Approximate values from a learned model for possibly hypothetical materials (not simulated directly)

ML-r²SCAN run on Rh₂Sb/ZnTe (001) stack finished: interfacial energy σ = 0.77 J/m^2
ML-r²SCAN run on orthorhombic Co₅Sc (Cmmm) finished: B0 = 160 GPa
ML-PBEsol run on tetragonal MgTiN₂ (P4/mmm) finished: ρ(300 K) = 41.3 μΩ-cm
ML-r2SCAN+rVV10 with HSE06 band edges run on Sb(0001) on Al2O3(100) (β-gallia structure) finished: n-type barrier height = 3.10 eV
ML-HSE06 + spin-orbit coupling run on Ga₀.₅₆₂₅In₀.₄₃₇₅P/AlSb₀.₁₂₅As₀.₈₇₅ interface, (001) orientation, at the in-plane lattice constant of Si₀.₇₅Ge₀.₂₅ (remark: this method failed a lab check) finished: valence band lineup (In₀.₄₃₇₅Ga₀.₅₆₂₅P measured from AlAs₀.₈₇₅Sb₀.₁₂₅) = -0.23 eV
ML-r2SCAN on a learned potential's paths run on Zn3CdS4 (I-42m), Zn migration by the interstitial mechanism, charge: 2, path: the easiest finished: activation energy for migration = 0.80 eV
ML-r²SCAN run on (1 2 1)-oriented orthorhombic Fe₃Sn surface (Pmmn) finished: work function Φ = 4.48 eV
ML-HSE06+D3 run on orthorhombic SbAgSeS₂ (Pnma) finished: electronic contribution to the dielectric constant = 9.7
ML-r²SCAN run on cubic Ca₂Si₄Au (Pn-3) finished: estimated VBM–CBM gap = 0.00 eV
ML-r²SCAN run on Li2Np2GeSe3 (I4/mmm) finished: G = 37.3 GPa
ML-r2SCAN+rVV10 with HSE06 band edges run on I4/mmm TaNi2(112) on Cmc21 Si2N2O(010) (remark: this method failed a lab check) finished: n-type barrier height = 3.90 eV
ML-r2SCAN+rVV10 run on CoAl (110) deposited on RuO₂ (110) (remark: this method failed a lab check) finished: work of interfacial separation per unit area = 2.79 J/m^2
ML-HSE06 run on tetragonal Cd₄BeSe₅ (I-4), praseodymium-for-cadmium substitution (PrCd) (remark: further charges may be stable; 4f levels left out) finished: ε(0/+) − Ev = 1.99 eV
ML-GW (G₀W₀@r2SCAN) run on tetragonal PbAl₂S₄ (I422) finished: estimated VBM–CBM gap = 3.67 eV
ML-r²SCAN run on face-centered cubic platinum, dilute Rh impurity finished: enthalpy of dissolution of the solute from its elemental form = -0.20 eV
ML-HSE06 run on tetragonal AgHg₂InSe₄ (I-42m) finished: estimated VBM–CBM gap = 0.35 eV
ML-r2SCAN with HSE06's shift run on glassy germanium-antimony-tellurium-sulfur (14 at.% Ge, 17 at.% Sb, 11 at.% Te and 58 at.% S) (remark: a learned potential made the glass; this method failed a lab check) finished: estimated Eg (Tauc) = 1.72 eV
ML-r2SCAN and r2SCAN+rVV10 run on orthorhombic CaYCuTe₂Se (Cmcm) finished: electronic contribution to the dielectric constant = 8.6
an ML model of a dielectric-dependent hybrid + spin-orbit coupling run on AgNbO₃/BaSnO₃ interface, (001) orientation, at the in-plane lattice constant of KNb₀.₅Sb₀.₅O₃ (remark: this method failed a lab check) finished: conduction band lineup (BaSnO₃ measured from AgNbO₃) = 0.12 eV
ML-r2SCAN+rVV10 run on amorphous Zr31Te69 (remark: a learned potential made the glass) finished: volumetric mass density = 5.54 g/cm^3
ML-r²SCAN run on bcc vanadium, dilute Co impurity finished: enthalpy of dissolution of the solute from its elemental form = -0.39 eV
ML-r2SCAN with HSE06 band edges run on trigonal Hf₃As₂Se₉ (P31m), hafnium vacancy defect (VHf), under the most favorable growth conditions for the defect (remark: further charges may be stable) finished: E_form (EF at midgap) = 0.88 eV
ML-r2SCAN+rVV10 run on SrSiO₃ (10-1) on top of RuAl₂ (111) (remark: this method failed a lab check) finished: interface separation energy = 1.01 J/m^2
ML-r²SCAN run on Tm/AlP (001) stack finished: interfacial energy σ = -1.81 J/m^2
ML-r²SCAN run on monoclinic Cu₂Mg₇Ti₉N₁₈ (C2/m) finished: formation energy from the elements = -1.35 eV/atom
ML-r²SCAN run on orthorhombic MgAlO(BO₃) (Pnma) finished: static relative permittivity = 7.9
an ML model of a dielectric-dependent hybrid + spin-orbit coupling run on β-Al0.25In0.5Ga1.25O3/β-Al0.5In0.5ScO3 on β-Ga2O3(010) (remark: this method failed a lab check) finished: valence band lineup (β-Al₀.₂₅In₀.₅Ga₁.₂₅O₃ measured from β-Al₀.₅In₀.₅ScO₃) = 0.06 eV
ML-r²SCAN run on cubic MgNiF₆ (Fm-3m) finished: B0 = 90 GPa
ML-r²SCAN run on Mo2MnRu3Fe2 (Pn-3m), (111) surface finished: surface energy per unit area = 2.64 J/m^2
ML-r²SCAN run on amorphous Ta91Nb9 oxide (remark: a learned potential made the glass) finished: static relative permittivity = 19.9
ML-PBEsol run on (0 0 1)-oriented monoclinic Sr₄Au₉Ag₂₄ surface (C2/m) finished: surface energy per unit area = 0.93 J/m^2
ML-HSE06 run on orthorhombic YTlTe (Pnma) finished: estimated VBM–CBM gap = 0.00 eV